| Compound | Space group | Method | Remark | Result |
|---|---|---|---|---|
| Zr4Sc4GeN6 | Pm-3m | ML-r²SCAN, from the Fermi surface | - | directionally averaged Drude plasma energy 4.41 eV |
| K0.5Na0.5NbO3/K0.5Ag0.5Nb0.75Sb0.25O3 heterojunction, pseudomorphic on KSbO3(001) | - | an ML model of a dielectric-dependent hybrid + spin-orbit coupling | this method failed a lab check | conduction band offset (K0.5Ag0.5Nb0.75Sb0.25O3 relative to K0.5Na0.5NbO3) 0.01 eV |